These calculated values have been blurred a little, so none is exact

| Compound | Symmetry | System | Theory | Energy barrier for diffusion (excluding formation) (along [0 1 0]) [eV] |
|---|---|---|---|---|
| YF3 | Pnma | Co migration by the interstitial mechanism, orthorhombic, charge 0, unpaired electrons: 1 | approximate r2SCAN | 0.1 |